CeO2(110)/Ni(001) interface by ML-r2SCAN+rVV10 with HSE06 band edges → electron injection barrier 0.87 eV
BaF2(111) (Fm-3m) on SnSe(100) (Pnma), coincidence cell 2 by ML-r2SCAN+rVV10 with HSE06 band edges → valence band step from SnSe to BaF2 -4.76 eV